Estimates, from a fitted model

The tabulated ML-estimated unit-cell parameter c of PIrRhO6 (P42nm) is 7.14 Å.
Meanwhile, the ML-estimated band gap of Sr0.75Ca0.25ZnSO is 3.71 eV.